# Properties predicted by machine learning for possibly hypothetical materials

According to ML-r2SCAN+rVV10 with HSE06 band edges, orthorhombic Na2PtO2 (011) grown on cubic Ag3PO4 (100) has a valence band step from the substrate to the film of 0.8 eV.